compound & space group & case & method & ionisation energy [eV] \\
\hline
InO(OH) & Pmn2$_1$, no. 31 & (0 1 0) facet & ML-r2SCAN meta-GGA & 5.50 \\
Gd$_4$SbO$_4$I (1 0 0) & C2/m, no. 12 & - & ML-r2SCAN+D4 & 3.07 \\
Ca$_6$MnN$_5$ (10$\bar{1}$2) & P6$_3$/mcm, no. 193 & - & ML-r2SCAN meta-GGA & 2.06 \\
LaHfO$_2$N (0 0 1) & I2$_1$2$_1$2$_1$, no. 24 & - & ML-r2SCAN meta-GGA & 4.43 \\
La$_2$O$_3$ (01$\bar{1}$2) & R$\bar{3}$c, no. 167 & - & ML-r2SCAN meta-GGA & 4.11 \\
KYSe$_2$ (0 0 1) & P2$_1$/c, no. 14 & - & ML-r2SCAN+rVV10 & 4.30 \\
LaInO3 & P63cm & (11-20) surface & ML-r2SCAN meta-GGA & 5.67 \\
MnScInS$_3$ (1 0 0) & Cmcm, no. 63 & - & ML-r2SCAN meta-GGA & 5.20 \\
BaCr2(P2O7)2 & P-1 & (1-10) surface & ML-r2SCAN+U & 6.60 \\
CeCdPa$_2$O$_8$ (1 1 2) & I$\bar{4}$m2, no. 119 & - & ML-r2SCAN meta-GGA & 6.78 \\
BaHfGeS$_4$ (0 0 1) & Pnma, no. 62 & - & ML-r2SCAN+rVV10 & 5.08 \\
K$_5$AuAs$_2$ (0001) & P6$_3$/mmc, no. 194 & - & ML-r2SCAN+rVV10 & 1.86 \\
C$_{12}$H$_{17}$N$_4$O$_6$P (0 1 0) & Pmn2$_1$, no. 31 & - & ML-r2SCAN+rVV10 & 5.40 \\
Sc31InO32(O2)16 & Cm & (100) surface & ML-r2SCAN meta-GGA & 5.86 \\
HgAlSbSe (11$\bar{2}$0) & R3m, no. 160 & - & ML-r2SCAN+rVV10 & 5.24 \\
scheelite-type LuPO$_4$ (1 1 0) & - & - & ML-r2SCAN meta-GGA & 7.30 \\